Surrogate-model predictions (not first-principles results):

We ran an ML model of a dielectric-dependent hybrid with spin–orbit coupling on the interface of β-AlGaO3 with β-In0.5Al1.5O3 on β-In0.25Ga1.75O3(010) (remark: this method failed a lab check) and found that its hole barrier from the first layer into the second is 0.3 eV.
We ran ML-r²SCAN+U on SbCo2AlP2O10 [P2_1/m] and found that its hole mass is 9 m_e.
When the ML WS2/NiAl(110) interface is calculated with ML-r²SCAN+rVV10 with HSE06 band edges (remark: this method failed a lab check), the electron barrier is 0.7 eV.
We ran ML-r²SCAN+U on V4Sc2O13 [P-3m1] (remark: without LO-TO splitting) and found that its highest zone-center phonon is 1058 cm-1.